Crystal & Theory & Remark & Static relative permittivity \\
\hline
a-Ti$_{55}$C$_{34}$H$_{11}$ (mass density 2.322 g cm⁻³) & ML-r²SCAN & a learned potential made the glass & 16.2 \\
amorphous Zr60Si30Mg10 oxynitride with 20% N & ML-r²SCAN & a learned potential made the glass & 17.4 \\